## Lu₂Th₅Ga₁₅Fe₁₂P₃Rh (space group P1)
ML-DFT (r2SCAN) results
shear modulus: 56 GPa

## EuY₃S₆ (space group R-3)
ML-DFT (r2SCAN) results
shear modulus: 21 GPa

## Nb₂Al₂VN (space group P4₁32)
ML-DFT-PBEsol results
shear modulus: 123 GPa

## Ca₂ScUS₆ (space group P2₁/c)
ML-DFT (r2SCAN) results
shear modulus: 35 GPa

## LaNiRuSb₂ (space group I-4m2)
ML-DFT (r2SCAN) results
shear modulus: 37 GPa

## Hf2UN3 (space group I4/mmm)
ML-DFT-PBEsol results
shear modulus: 132 GPa

## Sb₄TaNb₂ (space group I4/mcm)
ML-DFT (r2SCAN) results
shear modulus: 63 GPa

## TiV₂Cu (space group P4/nmm)
ML-DFT (r2SCAN) results
shear modulus: 51 GPa

## MgTiCr2O6 (space group R3)
ML-r2SCAN+U results
shear modulus: 106 GPa

## ScZr₃Sn₂ (space group P-4m2)
ML-DFT (r2SCAN) results
shear modulus: 39 GPa

## SrMnGaS₃ (space group Cm)
ML-DFT (r2SCAN) results
shear modulus: 21 GPa

## PdAu₂Sn₄ (space group C2/m)
ML-DFT (r2SCAN) results
shear modulus: 27 GPa

## Sr₂GeTe₂Se₂ (space group P2₁/m)
ML-r2SCAN+rVV10 results
shear modulus: 16 GPa

## BaLa₂Zr₂Te₂P₃ (space group C2/m)
ML-DFT (r2SCAN) results
shear modulus: 39 GPa

## AgLi₅P₂ (space group P4/mmm)
ML-r2SCAN+rVV10 results
shear modulus: 38 GPa

## Mg5CuO6 (space group C2/m)
ML-DFT (r2SCAN) results
shear modulus: 113 GPa

## Cs₃Eu₄ZnCr₈O₃₂ (space group P1)
ML-DFT (r2SCAN) results
shear modulus: 18 GPa

## SrMg2Ga4 (space group Ima2)
ML-DFT-PBEsol results
shear modulus: 30 GPa

## YPd2 (space group Fd-3m)
ML-DFT (r2SCAN) results
shear modulus: 49 GPa

## Mo₂C (space group P-31m)
ML-DFT-PBEsol results
shear modulus: 155 GPa

## Zn₆Mo₅As₁₀Pd₉ (space group P321)
ML-DFT (r2SCAN) results
shear modulus: 46 GPa

## Nd3CuGe2Se10 (space group P63)
ML-r2SCAN+rVV10 results
shear modulus: 21 GPa

## Ba4Mg3Ag (space group P4/mmm)
ML-DFT (r2SCAN) results
shear modulus: 11 GPa

## LaScGa2Zn2 (space group P-3m1)
ML-DFT (r2SCAN) results
shear modulus: 58 GPa